Values estimated by a neural network for real and hypothetical materials.

* double perovskite La₂MgO₆Sn, neutral V_O center: ML-HSE change in net spin moment caused by a single vacancy 0.001 μB
* PtRh3Zn2 [P-3m1], neutral Zn vacancy: ML-r²SCAN change in net spin moment caused by a single vacancy 0.013 μB
* Cu2Ni2O5 [P-3m1], neutral O vacancy: ML-r²SCAN change in net spin moment caused by a single vacancy 0.010 μB
* CsCu2VTe4 [Ama2], neutral Cu vacancy: ML-r²SCAN change in net spin moment caused by a single vacancy 0.000 μB
* double perovskite Ca₂O₆SbSc, neutral V_O center: ML-r²SCAN change in net spin moment caused by a single vacancy -0.001 μB
* Co₂CrNb [I4/mmm], neutral V_Cr center: ML-r²SCAN change in net spin moment caused by a single vacancy 1.106 μB
* CaMnSn [Pnma], neutral V_Sn center: ML-r²SCAN change in net spin moment caused by a single vacancy 0.021 μB
* Au6GaO8 [Fm-3m], neutral O vacancy: ML-r²SCAN change in net spin moment caused by a single vacancy -0.013 μB
* BaNaSb [P6₃/mmc], neutral V_Ba center: ML-r2SCAN+rVV10 change in net spin moment caused by a single vacancy 0.006 μB
* SeSnS3 [R-3], neutral Sn vacancy: ML-r2SCAN+rVV10 change in net spin moment caused by a single vacancy 0.000 μB
* Ca₂O₈TeW [Pnc2], neutral V_O center: ML-r²SCAN change in net spin moment caused by a single vacancy 0.002 μB
* CaTi4In2Fe4O10 [Cm], neutral O vacancy: ML-r²SCAN change in net spin moment caused by a single vacancy 0.004 μB
* Sr9Gd2V6O26 [Fddd], neutral O vacancy: ML-r²SCAN change in net spin moment caused by a single vacancy 0.987 μB
* Ga₃InN₄ [Cm], neutral V_N center: ML-r²SCAN change in net spin moment caused by a single vacancy 0.009 μB
* CuIrSc [Imma], neutral V_Cu center: ML-r²SCAN change in net spin moment caused by a single vacancy 0.001 μB
* Ca₂GeSe₂Te [Imm2], neutral V_Se center: ML-r²SCAN change in net spin moment caused by a single vacancy 0.001 μB
* Sc₂SiTe [R-3m], neutral V_Te center: ML-r2SCAN+rVV10 change in net spin moment caused by a single vacancy 0.007 μB
* Al₇N₂₃Sr₂₄ [P4mm], neutral V_N center: ML-r²SCAN change in net spin moment caused by a single vacancy 0.820 μB
* Co₃O₈Ru₂ [Imm2], neutral V_O center: ML-r²SCAN change in net spin moment caused by a single vacancy 0.019 μB
* O₄SrTe [Pbcn], neutral V_O center: ML-r²SCAN change in net spin moment caused by a single vacancy -0.002 μB
* CdTiO3 [R-3], neutral O vacancy: ML-HSE change in net spin moment caused by a single vacancy 0.001 μB
* BeMgO₂ [I-42d], neutral V_O center: ML-r²SCAN change in net spin moment caused by a single vacancy -0.004 μB
* GeN₂Zn [Pna2₁], neutral V_N center: ML-r²SCAN change in net spin moment caused by a single vacancy 1.021 μB
* GaLiMg₂S₂Se₂ [Cm], neutral V_Se center: ML-r2SCAN+rVV10 change in net spin moment caused by a single vacancy -0.002 μB